Output of a DFT surrogate for possibly hypothetical materials:

ML-DFT-r2SCAN predicts that Sr2Mg12Cr5 (space group R-3m) has a volume-specific absorption cross-section σ_abs/V of a small sphere in H₂O (400–700 nm) of 18.1 μm²/μm³.

ML-DFT-r2SCAN predicts that Ga₃MgNi₂Zr₃ (space group P6̄2m, hexagonal) has a volume-specific absorption cross-section σ_abs/V of a small sphere in H₂O (400–700 nm) of 12.7 μm²/μm³.

ML-DFT-r2SCAN gives Sc₂Ti (space group Cmmm, orthorhombic) a volume-specific absorption cross-section σ_abs/V of a small sphere in H₂O (400–700 nm) of 16.7 μm²/μm³.

ML-DFT-r2SCAN gives Ni₃Zr₃N (space group Fd3̄m, cubic) a volume-specific absorption cross-section σ_abs/V of a small sphere in H₂O (400–700 nm) of 14.6 μm²/μm³.

ML-DFT-r2SCAN predicts that AuRh₄Al₇Sc₉ (space group I4̄3m, cubic) has a volume-specific absorption cross-section σ_abs/V of a small sphere in H₂O (400–700 nm) of 16.0 μm²/μm³.

ML-DFT-r2SCAN predicts that La₅Ga₃AsRu₇Pt₄ (space group P3̄m1, trigonal) has a volume-specific absorption cross-section σ_abs/V of a small sphere in H₂O (400–700 nm) of 14.0 μm²/μm³.

ML-DFT-r2SCAN predicts that La2V5MoC9 (space group I-42m) has a volume-specific absorption cross-section σ_abs/V of a small sphere in H₂O (400–700 nm) of 13.7 μm²/μm³.

ML-DFT-r2SCAN gives ZnB₆Ir₄Pt₄Au (space group P2/m, monoclinic) a volume-specific absorption cross-section σ_abs/V of a small sphere in H₂O (400–700 nm) of 13.6 μm²/μm³.

ML-DFT-r2SCAN gives RuHf₂Si₂ (space group P4/mbm, tetragonal) a volume-specific absorption cross-section σ_abs/V of a small sphere in H₂O (400–700 nm) of 10.7 μm²/μm³.

ML-DFT-r2SCAN gives Pt₄Pd₂AgMg₅ (space group Immm, orthorhombic) a volume-specific absorption cross-section σ_abs/V of a small sphere in H₂O (400–700 nm) of 20.4 μm²/μm³.

ML-DFT-r2SCAN predicts that Mn₅Nb₄Hf (space group P4/mmm, tetragonal) has a volume-specific absorption cross-section σ_abs/V of a small sphere in H₂O (400–700 nm) of 6.86 μm²/μm³.

ML-DFT-r2SCAN predicts that BiSnPd₂Zn (space group P4/nmm, tetragonal) has a volume-specific absorption cross-section σ_abs/V of a small sphere in H₂O (400–700 nm) of 18.8 μm²/μm³.

ML-DFT-r2SCAN predicts that ordered RhGa₀.₂In₀.₈ (space group P4/mmm, tetragonal) has a volume-specific absorption cross-section σ_abs/V of a small sphere in H₂O (400–700 nm) of 18.6 μm²/μm³.

ML-DFT-r2SCAN predicts that MoTaMg₄ (space group Pm3̄m, cubic) has a volume-specific absorption cross-section σ_abs/V of a small sphere in H₂O (400–700 nm) of 15.2 μm²/μm³.

ML-DFT-r2SCAN predicts that AuZrAs (space group P213) has a volume-specific absorption cross-section σ_abs/V of a small sphere in H₂O (400–700 nm) of 12.0 μm²/μm³.

ML-DFT-r2SCAN gives Mn₄Ge₈PtRh₃ (space group P4/mmm, tetragonal) a volume-specific absorption cross-section σ_abs/V of a small sphere in H₂O (400–700 nm) of 13.7 μm²/μm³.